Throughout this document, values are a machine-learned model's estimates of what the named functional would produce, not calculations or measurements. Some random noise has been added.

Result for the Ag (111)/MgAl$_{2}$O$_{4}$ (001) (spinel type) junction incorporating H at a dose of 7.7e14 cm^-2 (remark: this method failed a lab check: a work of adhesion's change between two substrates), ML-estimated r2SCAN+rVV10 level, relaxed separation work (lower of the values for leaving the impurity on the film or on the substrate): 0.6 J/m^2.
The ML-estimated r2SCAN meta-GGA functional places the dopant segregation energy (best interface site relative to the semiconductor interior, negative if the interface is preferred) for the Hf_i defect at the interface that Si (100) forms with a-Ta$_{0.7}$La$_{0.3}$O$_{2.2}$ (remark: an idealized interface; a learned potential made the glass) at -4.1 eV.
The entry for the (Bi_O–Sb_O) defect complex in wurtzite ZnO (P63mc, no. 186) records the ML-estimated HSE06 hybrid DFT E_b (> 0 is attractive) for neutral defects as 1.23 eV.
Next is the Fe interstitial paired with a Hf vacancy in ordered Hf0.5Zr0.5O2 (Pc, ordered alloy structure), where ML-estimated HSE06 hybrid DFT puts the binding energy of the complex (neutral pair from neutral constituents, energy cost of separating the pair) at 8.78 eV.
For the Cu (001)/N-terminated TaN (0001) (tungsten carbide structure) junction incorporating O impurities at 1.1e15 cm⁻² (remark: not checked against measurements), the interfacial work of separation expected from ML-estimated r2SCAN meta-GGA is about 0.34 J/m^2.
The E_bind (neutral pair from neutral constituents, > 0 is attractive) that ML-estimated HSE06 hybrid DFT assigns to the vanadium interstitial adjacent to the gold interstitial in o-hafnium(IV) oxide (Pca2_1) is 2.84 eV.
This section concerns the Cd_Al–S_O center in theta-alumina, whose Eb (neutral defects, energy cost of separating the pair) in ML-estimated HSE06 hybrid DFT is about 0.44 eV.
According to ML-estimated r2SCAN+rVV10, the relaxed adhesion energy (work per area to split the interface, minimized over which surface keeps the impurity) for SiO$_{2}$ (101) (α-cristobalite structure) covered first with C at a dose of 6.1e14 cm^-2 and then with Cu (111) (remark: this method failed a lab check: a work of adhesion's change between two substrates) equals 0.5 J/m^2.
At the ML-estimated r2SCAN meta-GGA level, the relaxed separation work for HfO$_{2}$ (101) (tetragonal zirconia structure) covered first with 0.80 ML of Cl and then with Rh (001) (remark: not checked against measurements) is 0.01 J/m^2.
Note that the ML-estimated r2SCAN meta-GGA interface segregation energy (lowest-energy interface site minus semiconductor bulk site) for an interstitial Zr atom at an interface site in the Nb (bcc)/Ge (111) stack (remark: an idealized interface) is -3.8 eV.
System: the Be (0001)/Mo-terminated MoB$_{2}$ (0001) (rhombohedral MoB$_{2}$ type) interface after the addition of H at a coverage of 0.43 ML (remark: this method has passed no lab check, and failed one on pairs that react); functional: ML-estimated r2SCAN+rVV10; relaxed work of separation (impurity left on the energetically preferred surface): 2.6 J/m^2.
[ML-estimated r2SCAN meta-GGA] The interface segregation energy (referenced to the dopant inside the semiconductor, negative if the best interface site attracts it) for a single S interstitial at the interface that SiGe (100) forms with Sc$_{2}$Sb (remark: an idealized interface) is -4.83 eV.
Based on ML-estimated r2SCAN meta-GGA, the separation energy per unit area (after relaxation, impurity kept on the side that minimizes the energy) for the Co (0001)-on-ZrO$_{2}$ ($\bar{1}$11) (baddeleyite structure) interface carrying 1.4e15 F atoms per square centimetre (remark: not checked against measurements) is estimated at about 1.1 J/m^2.
Method: ML-estimated HSE06 hybrid DFT; property: E<sub>b</sub> (neutral pair from neutral constituents, positive = bound); structure: C<sub>As</sub>-Cr<sub>Ga</sub> in As1 Ga1; value: about 0.88 eV.
We consider a carbon-on-oxygen substitution adjacent to a silver-on-germanium substitution in quartz-type GeO$_{2}$, for which the ML-estimated HSE06 hybrid DFT association energy (neutral pair from neutral constituents, positive if bound) is 2.24 eV.
With ML-estimated r2SCAN meta-GGA, the segregation energy per dopant atom for the Hf_i defect at the interface that Si (110) forms with EuSi$_{2}$ (ThSi2 type) (remark: an idealized interface) is -2.95 eV.
